Predictions of a model fitted to DFT (not first-principles results):

Calculations on Pt3Ru on top of amorphous ZrO2, interfacial oxygen 2 nm⁻² with ML-r²SCAN (remark: a learned potential made the glass) yield a work of adhesion Wad for rigid separation of 2.13 J m⁻².

Calculations on the Cu2CdTeBaS3(010) surface (Pmn2_1) with ML-r²SCAN yield a surface formation energy of 0.33 J m⁻².

Calculations on Ga4CoCu3 (P4/mmm) with ML-r²SCAN yield a plasma frequency of 6.03 eV.

With ML-GGA-PBEsol, we obtain for Mg18Lu9Sr6Ba (Cmmm) a G of 17.7 GPa.